Estimated by a model fitted to DFT

cubic PdAs2(110)/cubic Ag3PO4(110) / surrogate r2SCAN+rVV10 (remark: this method failed a lab check: work of separation) / ideal work of separation (W_sep) 1.27 J m⁻²